Estimated by a model fitted to DFT

Within ML-predicted r²SCAN+rVV10, Pnma SrCaGe(100) on P-3m1 BaMg2Sb2(10-11) is found to have a W_sep of 0.91 J/m^2.

Within ML-predicted r²SCAN+rVV10, P4/mbm RbAlF4(100) on Pnma Sr2Si(010) is found to have a W_sep of 0.64 J/m^2.

Imm2 SrSi₆N₈(010) covered by P4/mbm YB₄(110) was studied in ML-predicted r²SCAN+rVV10 (remark: this method failed a lab check: work of separation), where its W_sep equals 2.8 J/m^2.

a Na(110) coating on Pt-terminated PtCoO₂(0001) (delafossite structure) was studied in ML-predicted r²SCAN+rVV10 (remark: this method has passed no lab check, and failed one on pairs that react), where its W_sep equals 2.32 J/m^2.